compound	functional	remark	formation energy [eV/atom]
non-crystalline C0.69H0.31 (mass density 2.627 g cm⁻³)	ML-r2SCAN+rVV10	a learned potential made the glass	0.35
amorphous N51Y39Si10 oxide	ML-r2SCAN+rVV10	a learned potential made the glass	-2.47
non-crystalline Se57Sb18Si16Ge9	ML-r2SCAN+rVV10	a learned potential made the glass	-0.25
non-crystalline La2O3-TiO2 (molar ratio 57.5:42.5)	ML-r2SCAN+rVV10	a learned potential made the glass	-3.66
a-Co58B20Nb15Al7	ML-DFT-r2SCAN	a learned potential made the glass	-0.08
non-crystalline SnO2/In2O3-doped ZnO (15 mol% SnO2 and 7 mol% In2O3)	ML-r2SCAN+rVV10	a learned potential made the glass	-1.62
non-crystalline TeO2-ZnO (molar ratio 53:47)	ML-r2SCAN+rVV10	a learned potential made the glass	-1.32
amorphous Fe83B8P9	ML-DFT-r2SCAN	a learned potential made the glass	-0.01
non-crystalline Al2O3-HfO2-ZrO2-SiO2 (molar ratio 51.5:25.8:13.6:9.1)	ML-r2SCAN+rVV10	a learned potential made the glass	-3.35
non-crystalline In2O3-GeO2-SiO2-ZnO (molar ratio 37.9:33.1:17.9:11)	ML-r2SCAN+rVV10	a learned potential made the glass	-1.93
amorphous Zn31As32Se37	ML-r2SCAN+rVV10	a learned potential made the glass	-0.35
non-crystalline SiO2-CaO-P2O5-B2O3 (molar ratio 54.3:37:4.9:3.8)	ML-r2SCAN+rVV10	a learned potential made the glass	-3.05